Estimates for ideal, clean interfaces

[ML-predicted r²SCAN+rVV10] orthorhombic Ru2Si(010)/fcc Pd(111) interface: separation work = 4.4 J/m2
[ML-predicted r²SCAN+rVV10] tetragonal AgIn5Se8(001)/orthorhombic Sr2Nb2O7(010) interface: separation work = 0.4 J/m2